Estimates for ideal, clean interfaces

We ran ML-predicted r2SCAN+rVV10 on a film of P4132 Nb3Al2C(110) on Pm-3m ZrIr3(110) and found that its work of separation W_sep is 5.2 J/m².
We ran ML-predicted r2SCAN+rVV10 on a film of Pm-3m YPd3(110) on P63/mcm Hf5Ge3(10-10) and found that its work of separation W_sep is 4.3 J/m².
When a film of P63/mmc Na3As(0001) on F-43m TiCoSb(110) is calculated with ML-predicted r2SCAN+rVV10, the work of separation W_sep is 1 J/m².
We ran ML-predicted r2SCAN+rVV10 on a film of R-3m RbTmS2(0001) on P-3m1 CaI2(0001) and found that its work of separation W_sep is 0.2 J/m².
We ran ML-predicted r2SCAN+rVV10 on Fm-3m Ca(111) on Amm2 La4O4Se3(100) (remark: this method failed a lab check: work of separation) and found that its work of separation W_sep is 1.4 J/m².
We ran ML-predicted r2SCAN+rVV10 on a film of Pm-3n Nb3Pt(100) on I4/m Hf5Te4(100) and found that its work of separation W_sep is 2 J/m².
We ran ML-predicted r2SCAN+rVV10 on a Cu(001) coating on TiO2-terminated SrTiO3(001) (remark: this method failed a lab check: a work of adhesion's change between two substrates) and found that its work of separation W_sep is 1.2 J/m².
We ran ML-predicted r2SCAN+rVV10 on a film of Fm-3m LaTe(100) on Cmcm CaSO4(010) (remark: this method failed a lab check: work of separation) and found that its work of separation W_sep is 0.4 J/m².